| crystal | symmetry | theory | density [g cm⁻³] |
|---|---|---|---|
| LiRbV₄O₈ | R-3m | ML-DFT-r2SCAN | 4.22 |